Rough figures, taken from calculations and perturbed at random

monoclinic HfO2 (P21/c), Zr on Hf's site next to interstitial Cu by approximate HSE06 -> pair binding energy (neutral defects, energy cost of separating the pair) 0.26 eV
alpha-Al2O3, Zn–Ge defect pair (Zn_Al–Ge_Al) by approximate HSE06 (remark: some electrons of Ge_Al–Zn_Al(-4) may be the host's own; Ge_Al–Zn_Al(-4) may not be converged) -> (−4/−2) level relative to the valence band maximum 8.16 eV
monoclinic ZrO2, Si–Al defect pair (Si_Zr–Al_Zr) by approximate HSE06 (remark: the host may rearrange around Al_Zr–Si_Zr(+1)) -> pair binding energy (Al_Zr (q = 0) + Si_Zr (q = +1) → (Al_Zr-Si_Zr) (q = +1), energy cost of separating the pair) 1.36 eV